NaSbPt2O7 in P21 | ML-r2SCAN | hole–LO-phonon Fröhlich coupling α_h 1.89
AsGeS in P2₁3 | ML-r2SCAN | hole–LO-phonon Fröhlich coupling α_h 0.48
BaGa₂MgO₈Zr in Cc | ML-r2SCAN | hole–LO-phonon Fröhlich coupling α_h 7.7
Cd3In2Se6 in R3 | ML-r2SCAN+rVV10 and r2SCAN | hole–LO-phonon Fröhlich coupling α_h 1.27
In₂NiTe₄ in R-3m | ML-r2SCAN+rVV10 and r2SCAN | hole–LO-phonon Fröhlich coupling α_h 0.55
N₂SrZr in R-3m | ML-r2SCAN | hole–LO-phonon Fröhlich coupling α_h 1.21
MgHgTe2 in R3m | ML-r2SCAN+rVV10 and r2SCAN | hole–LO-phonon Fröhlich coupling α_h 0.83
CaZnOS in P63mc | ML-r2SCAN | hole–LO-phonon Fröhlich coupling α_h 2.12
Ba2Mg3W2O11 in R3m | ML-r2SCAN | hole–LO-phonon Fröhlich coupling α_h 5.9
CdO₃Sr₂ in Imm2 | ML-r2SCAN | hole–LO-phonon Fröhlich coupling α_h 4.1
Cu₃K₃S₈Ta₂ in C2/c | ML-r2SCAN | hole–LO-phonon Fröhlich coupling α_h 4.3
NaK(NO2)2 in Fdd2 | ML-r2SCAN | hole–LO-phonon Fröhlich coupling α_h 16.3
Bi₄Pd₄Zr₃ in I-42m | ML-r2SCAN | hole–LO-phonon Fröhlich coupling α_h 0.123
Ag2MnSiS4 in Pmn21 | ML-r2SCAN | hole–LO-phonon Fröhlich coupling α_h 1.37
NdPtBr5 in I41/acd | ML-r2SCAN+rVV10 and r2SCAN | hole–LO-phonon Fröhlich coupling α_h 4.0
Ga2CrO6 in Aea2 | ML-r2SCAN | hole–LO-phonon Fröhlich coupling α_h 5.7
AuCu₃Mg₂S₈V₂ in P2₁/c | ML-r2SCAN | hole–LO-phonon Fröhlich coupling α_h 0.95
Gd₃La₁₃O₂₄ in C2 | ML-r2SCAN | hole–LO-phonon Fröhlich coupling α_h 5.1
Ca₂CuMg₃P₅ in P2₁/c | ML-r2SCAN | hole–LO-phonon Fröhlich coupling α_h 0.81
LuNbO₇Tl₂ in C222₁ | ML-r2SCAN | hole–LO-phonon Fröhlich coupling α_h 3.4
Ag₂Se₃Sr₂ in C2/m | ML-r2SCAN+rVV10 and r2SCAN | hole–LO-phonon Fröhlich coupling α_h 1.70
AlP₃Sr₃ in Pnma | ML-r2SCAN+rVV10 and r2SCAN | hole–LO-phonon Fröhlich coupling α_h 1.39
AgF₆KSn in P4₂nm | ML-r2SCAN | hole–LO-phonon Fröhlich coupling α_h 17.7
AlCl₆K₂Li in R-3m | ML-r2SCAN | hole–LO-phonon Fröhlich coupling α_h 7.5
GaSe₄TmZn₂ in I-42m | ML-r2SCAN | hole–LO-phonon Fröhlich coupling α_h 1.27
F₆GaLi₃ in P2₁/c | ML-r2SCAN | hole–LO-phonon Fröhlich coupling α_h 17.4
Na3PO4 in Pmn21 | ML-r2SCAN | hole–LO-phonon Fröhlich coupling α_h 10.6
In₂O₁₅Sr₄Ti₄ in Pm | ML-r2SCAN | hole–LO-phonon Fröhlich coupling α_h 4.2
BiO₄S in P-1 | ML-r2SCAN+rVV10 and r2SCAN | hole–LO-phonon Fröhlich coupling α_h 5.0
Ba₂O₄Ti in P-31m | ML-r2SCAN | hole–LO-phonon Fröhlich coupling α_h 7.1
Ga₄O₈Sn in C2/m | ML-r2SCAN | hole–LO-phonon Fröhlich coupling α_h 5.9